Machine-learning estimates, not calculations

Mo on Ga's site next to N on O's site in β-Ga2O3 in C2/m was studied in ML-estimated HSE06 (remark: shallow levels aren't counted), where its transition level above valence band (+2/+1) equals 2.23 eV.

Within surrogate HSE06, a vacancy of O next to interstitial H in Si2N2O in Cmc21 is found to have a binding energy (positive if they attract) (v_O(+2) + H_i(+1) → v_O–H_i(+3)) of -1.08 eV.

The V_{Si}–Y_{Si} pair in hafnon (hafnium orthosilicate) was studied in surrogate HSE06 (remark: shallow levels aren't counted), where its transition level below conduction band (0/-1) equals 5.54 eV.

Within ML-HSE06, the Sn_{Ga}–Ag_{Ga} pair in wurtzite gallium(III) nitride is found to have a binding energy (positive if they attract) (Fermi level at mid-gap) of 0.89 eV.

Within estimated HSE06, Br on As's site next to interstitial F in zinc-blende GaAs in F-43m is found to have a binding energy (positive if they attract) (Br_As(0) + F_i(-1) → Br_As–F_i(-1)) of 0.47 eV.

The Li_{i}–Zr_{Si} pair in β-silicon nitride in P63/m was studied in ML-estimated HSE06, where its binding energy (positive if they attract) (Zr_Si(0) + Li_i(+1) → Zr_Si–Li_i(+1)) equals 0.25 eV.

Within surrogate HSE06, the Na_{i}–Co_{i} pair in diamond cubic silicon in Fd-3m is found to have a binding energy (positive if they attract) (Fermi level at the conduction band's bottom) of 0.23 eV.

The S_{N}–Al_{B} pair in h-boron nitride was studied in surrogate HSE06 (remark: shallow levels aren't counted), where its transition level above valence band (+1/0) equals 3.66 eV.

Within estimated HSE06, the Ga_{Mo}–F_{S} pair in 2H-molybdenum disulphide in P63/mmc (remark: shallow levels aren't counted) is found to have a transition level above valence band (0/-1) of 0.23 eV.

Be on Si's site next to Pt on Si's site in 4H-SiC in P63mc was studied in ML-predicted HSE06 (remark: shallow levels aren't counted), where its transition level above valence band (-1/-2) equals 1.4 eV.

Within ML-estimated HSE06, the N_{i}–Na_{Al} pair in theta-aluminum oxide is found to have a binding energy (positive if they attract) (between neutral defects) of 3.44 eV.

Ga on O's site next to Mg on Y's site in cubic Y2O3 in Ia-3 was studied in ML-predicted HSE06, where its binding energy (positive if they attract) (between neutral defects) equals 3.6 eV.

Be diffusing interstitially in zinc telluride in F-43m (zinc-blende, q = +2) was studied in ML-r2SCAN, where its migration barrier equals 0.55 eV.

Within ML-HSE06, B on Zr's site next to Cu on Zr's site in HfZrO4 in Pc (an ordered alloy) (remark: shallow levels aren't counted) is found to have a transition level above valence band (-2/-3) of 2.11 eV.

Co migration by the vacancy mechanism in TiN in Fm-3m (rock-salt, on N's site, paired with a vacancy of N) was studied in ML-estimated r2SCAN, where its migration barrier equals 3.57 eV.

Within ML-estimated HSE06, the Be_{i}–In_{Ce} pair in ceria (cerium dioxide) in Fm-3m (remark: shallow levels aren't counted) is found to have a transition level above valence band (+2/+1) of 0.4 eV.

The F_{As}–C_{As} pair in zincblende boron arsenide was studied in ML-predicted HSE06, where its binding energy (positive if they attract) (between neutral defects) equals 1.73 eV.

The Ti_{Be}–Mo_{Be} pair in wurtzite beryllia was studied in estimated HSE06, where its binding energy (positive if they attract) (Mo_Be(-1) + Ti_Be(0) → Mo_Be–Ti_Be(-1)) equals 1.52 eV.

The Sc_{i}–Sn_{Sc} pair in cubic scandia was studied in estimated HSE06 (remark: shallow levels aren't counted), where its transition level above valence band (+4/+2) equals 3.02 eV.

Within estimated HSE06, the Ni_{i}–Sr_{Ti} pair in rutile titania is found to have a binding energy (positive if they attract) (Sr_Ti(-2) + Ni_i(+2) → Sr_Ti–Ni_i(0)) of 0.35 eV.

The P_{Ge}–Na_{Ge} pair in diamond-cubic germanium was studied in estimated HSE06 (remark: shallow levels aren't counted), where its transition level below conduction band (-1/-2) equals 0.26 eV.

The Ge_{Sn}–B_{Sn} pair in rutile stannic oxide was studied in ML-predicted HSE06, where its binding energy (positive if they attract) (B_Sn(+1) + Ge_Sn(+1) → B_Sn–Ge_Sn(+2)) equals 0.4 eV.

Within estimated HSE06, Au diffusing interstitially in hafnia in Pca21 (polar orthorhombic, q = +2) is found to have a migration barrier of 1.88 eV.

Within surrogate r2SCAN, N diffusing interstitially in gallium(III) phosphide in F-43m (zinc-blende, q = -1) is found to have a migration barrier of 1.45 eV.

The Lu_{Al}–Be_{Al} pair in wurtzite aluminum nitride was studied in ML-estimated HSE06, where its binding energy (positive if they attract) (Be_Al(0) + Lu_Al(+1) → Be_Al–Lu_Al(+1)) equals 0.44 eV.

F migration by the vacancy mechanism in C in Fd-3m (diamond-cubic, on C's site, paired with a vacancy of C, charge +1) was studied in estimated HSE06, where its migration barrier equals 6.13 eV.

Within surrogate HSE06, the In_{Ca}–Hf_{Ca} pair in calcium fluoride in Fm-3m (remark: shallow levels aren't counted) is found to have a transition level above valence band (+1/0) of 7.9 eV.

Within ML-estimated HSE06, P on Cu's site next to Ti on Cu's site in Cu2O in Pn-3m is found to have a binding energy (positive if they attract) (Fermi level at mid-gap) of 0.28 eV.

Within estimated r2SCAN, vanadium diffusing interstitially in IGZO in P2/m (ordered crystalline, q = +3) is found to have a migration barrier of 1.2 eV.

Cr diffusing interstitially in germania in P3121 (α-quartz, q = 0) was studied in estimated HSE06, where its migration barrier equals 0.98 eV.

Si on Zr's site next to interstitial Cl in monoclinic ZrO2 in P21/c was studied in estimated HSE06, where its binding energy (positive if they attract) (Si_Zr(+1) + Cl_i(+1) → Si_Zr–Cl_i(+2)) equals 0.9 eV.

Within ML-HSE06, S on O's site next to Y on Mg's site in MgO in Fm-3m is found to have a binding energy (positive if they attract) (S_O(0) + Y_Mg(0) + e⁻ → S_O–Y_Mg(-1)) of 0.29 eV.